Properties predicted by machine learning for possibly hypothetical materials.

monoclinic Zr2Hf3Ba3N3 (space group C2/m) by ML-r²SCAN, quasi-harmonic to first order => α_V/3 at 300 K (r2SCAN) 9.2 ×10⁻⁶ K⁻¹
CsSc2Ti2N5 (space group R-3m) by ML-r2SCAN => bulk modulus B 166 GPa